# Values estimated by a neural network for possibly hypothetical materials

Compound, Symmetry, Functional, Interband ε2 (0.75 eV)
LaTi2Ir2, I4/mmm, ML-DFT (r2SCAN), 34.3
NbCoZn, P3m1, ML-DFT (r2SCAN), 43.0
BaIn, R-3m, ML-r²SCAN+rVV10, 26.9
Rh2ScAl3, P4/mmm, ML-DFT (r2SCAN), 42.0
PtLaMg4, Imm2, ML-DFT (r2SCAN), 62
Hf2Te6Rh, Fm-3m, ML-DFT (r2SCAN), 15.0
CaRh2Ga2, P4/nmm, ML-DFT (r2SCAN), 57
LaMg7Ag4S, I4/mmm, ML-DFT (r2SCAN), 63
Y4InS2, Cmcm, ML-DFT (r2SCAN), 29.3
Zr2Ru5GeSi2, P4/mbm, ML-DFT (r2SCAN), 13.2
Hf11In3Re6, R-3m, ML-DFT (r2SCAN), 39.4
Sr2NiP2, C2/m, ML-DFT (r2SCAN), 8.6
BaSr3Ga2, Pmc21, ML-DFT (r2SCAN), 24.9
Y2Co3Ge, P-3, ML-DFT (r2SCAN), 42.6
Y5MgLu4, P4/mmm, ML-DFT (r2SCAN), 35.9
HfZnPt, P4/nmm, ML-DFT (r2SCAN), 32.4
ScZn3, Pmmn, ML-DFT (r2SCAN), 41.8
CaNi2Ru2, P4/nmm, ML-DFT (r2SCAN), 61
Ca2Ir5Ga4, Fmmm, ML-DFT (r2SCAN), 58
Y3In2Al3, Cmcm, ML-DFT (r2SCAN), 42.0
Ag4Sn, I4/m, ML-DFT (r2SCAN), 43.4
CaSc3Pd4, P4/mmm, ML-DFT (r2SCAN), 22.6
Ti2Nb5In2Mo4Rh, Amm2, ML-DFT (r2SCAN), 70
MgNi5As4, P42mc, ML-r²SCAN+rVV10, 40.9